Calculated results with some random noise added

InGaZnO4 [P2/m], Sn on In's site next to interstitial F, an ordered alloy by approximate HSE06 (remark: Sn_In–F_i(0) is lower with its parts further apart; Sn_In–F_i can rearrange into a lower defect; F_i can rearrange into a lower defect) → pairing energy for neutral pair from neutral constituents (isolated defects minus complex) 1.83 eV
beta-Ga2O3 [C2/m], Ge on Ga's site next to Hf on Ga's site by approximate HSE06 → pairing energy for Fermi level at the host's own trapped hole's level (isolated defects minus complex) -0.3 eV
3C-SiC [F-43m], C(Si)-C(Si) pair by approximate HSE06 → transition level ε(+/2+) measured from the VBM 0.46 eV
molybdenite (MoS2) [P6_3/mmc], C(S)-V(S) pair by approximate HSE06 → transition level ε(2−/−) measured down from the CBM 0.3 eV